Formula; Functional; Electron barrier height [eV]
Pt(001)/BaO(110) interface; ML-r²SCAN+rVV10 with HSE06 band edges; 1.31
W(110)/diamond-structured C(111) interface; ML-r²SCAN+rVV10 with HSE06 band edges; 4.05
Ir(001)/Nb2O5(110) interface; ML-r²SCAN+rVV10 with HSE06 band edges; 1.36
CoAl(110)/Li2O(110) interface; ML-r²SCAN+rVV10 with HSE06 band edges; 3.45
Cu(001)/β-silicon nitride-structured Si3N4(10−10) interface; ML-r²SCAN+rVV10 with HSE06 band edges; 3.64
Pt(001) on MgO(110) (rock salt structure); ML-r²SCAN+rVV10 with HSE06 band edges; 3.63
Au(111)/SnO(001) interface; ML-r²SCAN+rVV10 with HSE06 band edges; -0.30
TiN(001)/Ta3N5(110) interface; ML-r²SCAN+rVV10 with HSE06 band edges; 0.24